ML estimates for possibly hypothetical materials

* monoclinic CdH₁₄C₃Se₈NO₈ [P2/c]: ML-hybrid DFT (HSE06) predicted band gap 2.12 eV
* cubic Cu₆GaO₈ [Fm-3m]: ML-hybrid DFT (HSE06) predicted band gap 0.00 eV
* rhombohedral Ta₂Ge₄S₇ [R-3m]: ML-hybrid DFT (HSE06) predicted band gap 0.00 eV
* monoclinic Zr₆H₁₈Cl₂N₆Se [P2₁/c]: ML-hybrid DFT (HSE06) predicted band gap 1.88 eV
* Rb5NpSe5 [C2/m]: ML-hybrid DFT (HSE06) predicted band gap 1.09 eV
* YScN2 [R-3m]: ML-hybrid DFT (HSE06) predicted band gap 0.88 eV
* Cs3GdN2 [Ibam]: ML-hybrid DFT (HSE06) predicted band gap 1.28 eV
* monoclinic LaY₃Sc₄Co₈O₂₄ [Cc]: ML-hybrid DFT (HSE06) predicted band gap 3.22 eV
* monoclinic LiP₅ [P2/c]: ML-hybrid DFT (HSE06) predicted band gap 1.57 eV
* tetragonal K₂LiScP₂ [P-4m2]: ML-hybrid DFT (HSE06) predicted band gap 2.39 eV
* orthorhombic Sr₃TaAg₉Te₁₀ [Pnma]: ML-HSE06+D3 predicted band gap 1.23 eV
* rhombohedral Al₆WO₁₂ [R-3]: ML-hybrid DFT (HSE06) predicted band gap 4.44 eV